Rough figures, taken from calculations and perturbed at random.

Result for I-42d CuAlSe2(110) on P21/m PbTi3O7(100), approximate r2SCAN+rVV10 with HSE06 band edges level, valence band lineup (film measured from the substrate): about 0.60 eV.
The value we adopt for the approximate r2SCAN+rVV10 with HSE06 band edges valence band lineup (film measured from the substrate) of a film of hexagonal GdInO3(10-10) on orthorhombic Zn2SnO4(001) [spinel (100)] (remark: 4f levels left out) is about -0.2 eV.
Based on approximate r2SCAN+rVV10 with HSE06 band edges, the valence band lineup (film measured from the substrate) for R-3m Ca2PI(10-14) on F-43m ZnS(110) is estimated at about 1.1 eV.
Estimated valence band lineup (film measured from the substrate) for a film of tetragonal MgF2(100) on rhombohedral BaGeF6(11-20) (approximate r2SCAN+rVV10 with HSE06 band edges): 0.43 eV.
The approximate r2SCAN+rVV10 with HSE06 band edges prediction for the valence band lineup (film measured from the substrate) of a film of tetragonal WO3(001) on cubic LaAlO3(100) is about -0.32 eV.
What does approximate r2SCAN+rVV10 with HSE06 band edges give for the valence band lineup (film measured from the substrate) of a film of trigonal BiPO4(0001) on rhombohedral Sb2TeSe2(0001)? -2.53 eV.
The predicted valence band lineup (film measured from the substrate) for a film of orthorhombic PbZrO3(100) on rhombohedral NaInS2(10-14), using approximate r2SCAN+rVV10 with HSE06 band edges, is -0.31 eV.
